## V4MoFe (space group P4/mmm), (111) surface
ML-r²SCAN results
surface energy: 2.92 J/m²

## (100) Cu2O3 surface (space group #12)
ML-r²SCAN results
surface energy: 0.29 J/m²

## (001) Pt2Pd2Ni surface (space group #123)
ML-r²SCAN results
surface energy: 1.82 J/m²

## (10-13) Bi8Li3Te8 surface (space group #164)
ML-r²SCAN+rVV10 results
surface energy: 0.38 J/m²

## (010) Ni3MoAs3 surface (space group #25)
ML-r²SCAN+rVV10 results
surface energy: 1.35 J/m²

## (0001) Nb2TaSi2C2 surface (space group #194)
ML-r²SCAN results
surface energy: 1.64 J/m²

## (100) CdZnHf3TeS4 surface (space group #38)
ML-r²SCAN+rVV10 results
surface energy: 0.46 J/m²

## (112) OsTaWB surface (space group #36)
ML-r²SCAN results
surface energy: 3.28 J/m²